According to ML-r²SCAN with spin–orbit coupling, Gd2O2S (P-3m1) has a r2SCAN band gap with spin-orbit coupling of 3.15 eV.
According to ML-r²SCAN shifted to the HSE06 gap, Na2RbAsO4 (I-42m) has an ideal solar cell efficiency for a 0.5 μm thick absorber with direct absorption only of 0.0 %.